None of the values below was calculated or measured; each is a machine-learned estimate of what the named method would yield. Some random noise has been added.

Entry for the Hf monovacancy adjacent to Br substituting for O in monoclinic HfO2: ML-HSE06 defect binding energy (pair and separate parts all uncharged, positive means bound) = 7.0 eV.
Next is a complex of substitutional Sc on the Ga site and a single Mn interstitial at nearest-neighbour separation in GaSb (remark: all defects neutral), where ML-HSE06 puts the binding energy at 0.80 eV.
Result for the first-neighbour pair formed by Y substituting for Al and Pt occupying one Al site in α-Al2O3, ML-HSE06 level, defect binding energy (pair and separate parts all uncharged, positive means bound): 0.82 eV.
For a system consisting of Na on the Te sublattice as a nearest neighbour of a single Be atom replacing Te in monolayer MoTe2, the ML-HSE06 pair binding strength (energy by which the neutral pair lies below its separate neutral constituents) is 0.51 eV.
For the complex binding energy (sum of the two neutral formation energies minus that of the neutral pair) of a single Te atom replacing O and Cr at an interstitial site in adjacent positions in the orthorhombic Si2N2O lattice, ML-HSE06 yields 0.07 eV.
For the pair binding energy of the product of a single Cu interstitial falling into a vacant In site in bixbyite In2O3 (remark: all defects neutral), ML-HSE06 yields 6.1 eV.
When the first-neighbour pair formed by the P-on-S substitution and a vacancy left by a missing S atom in bulk 2H-MoS2 is treated with ML-HSE06, the binding energy (drop in energy from two distant neutral defects to one neutral pair) is 0.89 eV.
According to ML-HSE06, the pairing energy (isolated neutral defects minus neutral pair, positive if bound) for the nearest-neighbour pair of an interstitial F atom and a single Ag interstitial in zinc-blende GaSb equals 1.07 eV.
For a system consisting of a defect pair in β-Si3N4 with H on the N sublattice next to the As_N substitutional defect (remark: all defects neutral), the ML-HSE06 pairwise binding energy is 1.1 eV.
The pair binding energy (energy of the isolated neutral defects minus that of the neutral pair) for a pair of adjacent defects in In0.5Ga0.5As, with In and Ga in alternate (001) planes (the real alloy is mostly random) comprising one Cl atom in place of a host As atom and the C-on-As substitution, according to ML-HSE06, is 1.1 eV.
If ML-HSE06 is used for an extra Na atom between lattice sites immediately neighbouring the Zn_i defect in zinc-blende ZnS (remark: all defects neutral), the resulting binding energy is 0.30 eV.
For Si at a site normally held by Hf paired with Ru on the Hf sublattice at nearest-neighbour distance in monoclinic HfO2, the ML-HSE06 pairing energy (isolated neutral defects minus neutral pair, positive if bound) is 1.05 eV.
With the ML-HSE06 functional, the binding energy (separated minus paired, all defects neutral) for the 1NN complex of Be occupying one Cd site with the Hf interstitial in CdTe (F-43m) works out to 0.49 eV.
According to ML-HSE06, the association energy (energy released on pairing, with all species neutral) for the nearest-neighbour pair of the Se_P substitutional defect and Al at an interstitial site in zinc-blende GaP equals 0.1 eV.
Evaluating the neutral-pair binding energy for substitutional Ga on the Ge site with a single S interstitial as its nearest neighbour in GeO2 (P42/mnm) with ML-HSE06 gives 2.02 eV.
If ML-HSE06 is used for CaF2 (Fm-3m) containing the Au_i defect and Ru occupying one Ca site as nearest neighbours, the resulting neutral-pair binding energy is 5.33 eV.
Question: For S at an interstitial site immediately neighbouring the N_O substitutional defect in crystalline InGaZnO4, with Ga and Zn ordered in rows, what is the pair dissociation energy (energy needed to split the neutral pair into isolated neutral defects) in ML-HSE06? Answer: 1.7 eV.
With ML-HSE06, the pair binding energy for the Au_i defect directly beside the Mn_In substitutional defect in InP (remark: all defects neutral) is about 0.9 eV.
